Approximate values from a learned model

Calculations on NaNbO3 (space group Amm2) with ML-DD-r2SCANH with spin-orbit coupling yield an excess of the smallest direct bandgap over the fundamental bandgap at the DD-r2SCANH level of 0.642 eV.
Calculations on Ca2Sc2O5 (space group Pnma, orthorhombic) with ML-DD-r2SCANH with spin-orbit coupling yield an excess of the smallest direct bandgap over the fundamental bandgap at the DD-r2SCANH level of 0.000 eV.
With ML-DD-r2SCANH with spin-orbit coupling, we obtain for Zn2WO5 (space group P21/c, monoclinic) an excess of the smallest direct bandgap over the fundamental bandgap at the DD-r2SCANH level of 0.040 eV.
With ML-DD-r2SCANH with spin-orbit coupling, we obtain for lithium triborate (space group P212121, orthorhombic) an excess of the smallest direct bandgap over the fundamental bandgap at the DD-r2SCANH level of 0.047 eV.
Calculations on AgAlTeS (space group I212121, orthorhombic) with ML-DD-r2SCANH with spin-orbit coupling yield an excess of the smallest direct bandgap over the fundamental bandgap at the DD-r2SCANH level of 0.011 eV.
With ML-DD-r2SCANH with spin-orbit coupling, we obtain for Rb5Mo4AsO16 (space group P-1, triclinic) an excess of the smallest direct bandgap over the fundamental bandgap at the DD-r2SCANH level of 0.021 eV.
Calculations on aluminum vanadate (space group C2/m, monoclinic) with ML-DD-r2SCANH yield an excess of the smallest direct bandgap over the fundamental bandgap at the DD-r2SCANH level of 0.084 eV.
Calculations on SrSn(BO3)2 (space group R-3, rhombohedral) with ML-DD-r2SCANH with spin-orbit coupling yield an excess of the smallest direct bandgap over the fundamental bandgap at the DD-r2SCANH level of 0.406 eV.
Calculations on RbAgPbO3 (space group C2/c, monoclinic) with ML-DD-r2SCANH with spin-orbit coupling yield an excess of the smallest direct bandgap over the fundamental bandgap at the DD-r2SCANH level of 0.059 eV.
With ML-DD-r2SCANH with spin-orbit coupling, we obtain for CsNa7Ag4Sb4 (space group Pmm2) an excess of the smallest direct bandgap over the fundamental bandgap at the DD-r2SCANH level of 0.097 eV.
Calculations on Ag2HgSiTe3S (space group Pmn21, orthorhombic) with ML-DD-r2SCANH with spin-orbit coupling yield an excess of the smallest direct bandgap over the fundamental bandgap at the DD-r2SCANH level of 0.013 eV.
Calculations on barium pyrophosphate (space group P1, triclinic) with ML-DD-r2SCANH yield an excess of the smallest direct bandgap over the fundamental bandgap at the DD-r2SCANH level of 0.042 eV.
Calculations on Cs2GaRe(CN)6 (space group Fm-3m, cubic) with ML-DD-r2SCANH with spin-orbit coupling yield an excess of the smallest direct bandgap over the fundamental bandgap at the DD-r2SCANH level of 0.150 eV.
With ML-DD-r2SCANH with spin-orbit coupling, we obtain for SrCaF4 (space group Cmc21, orthorhombic) an excess of the smallest direct bandgap over the fundamental bandgap at the DD-r2SCANH level of 0.008 eV.
With ML-DD-r2SCANH with spin-orbit coupling, we obtain for K13Bi3Br2Cl18O (space group Cc, monoclinic) an excess of the smallest direct bandgap over the fundamental bandgap at the DD-r2SCANH level of 0.008 eV.
Calculations on K3AlIn2Cl12 (space group P-1, triclinic) with ML-DD-r2SCANH with spin-orbit coupling yield an excess of the smallest direct bandgap over the fundamental bandgap at the DD-r2SCANH level of 0.015 eV.
With ML-DD-r2SCANH with spin-orbit coupling, we obtain for BaIn2O4 (space group Pnma, orthorhombic) an excess of the smallest direct bandgap over the fundamental bandgap at the DD-r2SCANH level of 0.044 eV.
With ML-DD-r2SCANH, we obtain for Hf6Cd2Ni4Bi2O21 (space group Cc, monoclinic) an excess of the smallest direct bandgap over the fundamental bandgap at the DD-r2SCANH level of 0.036 eV.
Calculations on aluminum monoiodide (space group F-43m, cubic) with ML-DD-r2SCANH with spin-orbit coupling yield an excess of the smallest direct bandgap over the fundamental bandgap at the DD-r2SCANH level of 0.304 eV.
With ML-DD-r2SCANH with spin-orbit coupling, we obtain for CdIn2SnAs4 (space group I-4) an excess of the smallest direct bandgap over the fundamental bandgap at the DD-r2SCANH level of 0.000 eV.
With ML-DD-r2SCANH with spin-orbit coupling, we obtain for Bi2TeS5 (space group Immm, orthorhombic) an excess of the smallest direct bandgap over the fundamental bandgap at the DD-r2SCANH level of 0.104 eV.
With ML-DD-r2SCANH with spin-orbit coupling, we obtain for TaAl3CoH4N9 (space group P21/c) an excess of the smallest direct bandgap over the fundamental bandgap at the DD-r2SCANH level of 0.061 eV.
With ML-DD-r2SCANH, we obtain for LiCdP (space group P4/nmm, tetragonal) an excess of the smallest direct bandgap over the fundamental bandgap at the DD-r2SCANH level of 0.003 eV.
Calculations on Li2SiSe2S (space group C2/c, monoclinic) with ML-DD-r2SCANH with spin-orbit coupling yield an excess of the smallest direct bandgap over the fundamental bandgap at the DD-r2SCANH level of 0.095 eV.